Machine-learning estimates, not calculations

With ML-predicted r2SCAN+rVV10, we obtain for Hf3Ge2 (100) [P4/mbm] grown on Nb3Al2C (100) [P4132] an ideal work of separation of 4.67 J/m2.